Estimated by a model fitted to DFT

Formula & Theory & Remark & Work of separation (WoS) [J/m²] \\
\hline
marcasite-type NiSb$_{2}$(010)/bcc W(100) junction & ML-predicted r²SCAN+rVV10 & - & 3.2 \\
tetragonal Ti$_{3}$Ge(101)/1:2 ordered perovskite Ba$_{3}$MgNb$_{2}$O$_{9}$(0001) junction & ML-predicted r²SCAN+rVV10 & this method failed a lab check: work of separation & 2.1 \\